Estimated by a model fitted to DFT

- cubic Cr(100)/monoclinic Lu₂WO₆(001) interface: ML-estimated r2SCAN+rVV10 (remark: this method failed a lab check: work of separation) ideal work of separation (W_sep) 2.28 J m⁻²
- hexagonal Hf(10-10)/hexagonal Ti₂GaN(10-10) interface: ML-estimated r2SCAN+rVV10 ideal work of separation (W_sep) 2.78 J m⁻²